ML-HSE06 + spin-orbit coupling gives Al0.25Ga0.75As0.6875P0.3125/GaAs1−xSbx (x = 0.25) on a (001) GaAs substrate a predicted first layer's gap of 1.85 eV.
ML-r2SCAN meta-GGA gives aluminum tin oxide (Al7Sn10O16) [Pmm2, no. 25] an elastic constant (C12) of 50 GPa.
ML-r²SCAN+rVV10 gives GeSn2Te3 [Immm, no. 71] a vibrational free energy (200 K) of -28.3 meV/atom.
ML-r2SCAN meta-GGA gives BiIr4Al3 intermetallic [R3m, no. 160] a width of hyperbolic range of 0.000 eV.
ML-r²SCAN+rVV10 predicts that BeCrS2Se2 [P-6m2, no. 187] has a distance to the next conduction band of 0.13 eV.
ML-r²SCAN and HSE06 gives AlCa7Ga3O16Sc2 [Amm2, no. 38] a largest harvesting figure of 1.98 GPa.
ML-r2SCAN meta-GGA predicts that Li3MgAl8Rh4 [P4/mmm] has a states at Fermi level of 0.296 per eV per atom.
ML-r2SCAN meta-GGA predicts that B6Cr2Pt2SiTi4 [Cmmm, no. 65] (remark: probably metallic, and in good metals electrons carry most of the heat) has a minimum lattice thermal conductivity of 1.82 W/(m K).